Machine-learning estimates for known or invented materials.

SrTiO<sub>3</sub> (100) [Pm-3m] covered by V (110) [Im-3m] / ML-r2SCAN+rVV10 (remark: this method failed a lab check) / ideal work of separation: 2.98 J/m²
DyNiSb (110) [F-43m] covered by MnIr (110) [P4/mmm] / ML-r2SCAN+rVV10 (remark: this method failed a lab check) / ideal work of separation: 3.30 J/m²
Fm-3m Ag(111) on Im-3 IrSb3(110) / ML-r2SCAN+rVV10 (remark: this method failed a lab check) / ideal work of separation: 1.63 J/m²
PbSe (100) [Fm-3m] covered by Ca<sub>3</sub>Ti<sub>2</sub>O<sub>7</sub> (100) [Cmc2<sub>1</sub>] / ML-r2SCAN+rVV10 (remark: this method failed a lab check) / ideal work of separation: 0.65 J/m²
P2/c NiWO4(010) on P-3m1 BaMg2As2(0001), fit 3 / ML-r2SCAN+rVV10 (remark: this method failed a lab check) / ideal work of separation: 1.06 J/m²
Tb<sub>2</sub>O<sub>2</sub>Te (103) [I4/mmm] covered by Na (110) [Im-3m] / ML-r2SCAN+rVV10 (remark: this method failed a lab check) / ideal work of separation: 0.64 J/m²
CdS (110) [F-43m] covered by GeAsSe (001) [Pnna] / ML-r2SCAN+rVV10 (remark: this method failed a lab check) / ideal work of separation: 0.26 J/m²
Fm-3m LaSe(100) on Pnnm Ti2Se(100) / ML-r2SCAN+rVV10 (remark: this method failed a lab check) / ideal work of separation: 1.48 J/m²
RbNdS<sub>2</sub> (10-14) [R-3m] covered by LaCuOS (001) [P4/nmm] / ML-r2SCAN+rVV10 (remark: this method failed a lab check) / ideal work of separation: 1.07 J/m²
Pm-3m MgAg(110) on R3m RbIO3(11-20) / ML-r2SCAN+rVV10 (remark: this method failed a lab check) / ideal work of separation: 1.13 J/m²
YN (100) [Fm-3m] covered by Ni<sub>3</sub>Se<sub>2</sub> (01-12) [R32] / ML-r2SCAN+rVV10 (remark: this method failed a lab check) / ideal work of separation: 1.08 J/m²
MoS<sub>2</sub> (0001) [R3m] covered by PrCd (110) [Pm-3m] / ML-r2SCAN+rVV10 (remark: this method failed a lab check) / ideal work of separation: 1.09 J/m²